Rough figures, taken from calculations and perturbed at random.

In the case of the GaP/Si(001) heterojunction with Pb replacing an interfacial Si atom (1.69×10¹⁴ per cm²), the change in the band discontinuities (GaP minus silicon) from approximate r²SCAN is about 0.10 eV.
For a system consisting of interfacial As-site Bi in the In0.25Ga0.75As/GaAs(001) heterostructure (1.56×10¹⁴ per cm²), the approximate r²SCAN interfacial segregation energy relative to bulk GaAs is 0.03 eV.
With approximate r²SCAN, the W_sep (unrelaxed) for Sn3W on amorphous ZrO2 (remark: a learned potential made the glass) is about 0.26 J/m2.
Property: separation work; system: Pm-3m HoTl(100) on Im-3 IrAs3(100) (remark: this method failed a lab check: work of separation); approximate r2SCAN+rVV10 value: about 4.26 J/m2.
The (3+/2+) thermodynamic transition level below the conduction band edge for a pair made of the oxygen vacancy and the oxygen vacancy in m-zirconium oxide, according to approximate HSE06, is about 1.43 eV.
When the Si0.5Ge0.5/Ge(001) heterointerface (remark: the alloy is an ordered stand-in) is treated with approximate r²SCAN, the conduction-band offset (Si0.5Ge0.5 minus Ge) is -0.14 eV.
In the approximate r2SCAN+rVV10 with HSE06 band edges description of ZnSe(110) [F-43m] with a SnSe(100) [Pnma] overlayer, the conduction-band offset (SnSe minus ZnSe) is -0.11 eV.
Turning to V_O-mediated F_O diffusion in rhombohedral lithium tantalate (1+ charge state), the approximate HSE06 maximum E_saddle among steps that move the dopant amounts to about 2.15 eV.
Our approximate r2SCAN+rVV10 with HSE06 band edges estimate of the conduction-band offset (Te minus RbErS2) for RbErS2(10-14) [R-3m] with a Te(10-10) [P3_121] overlayer (remark: 4f levels left out) is -1.70 eV.
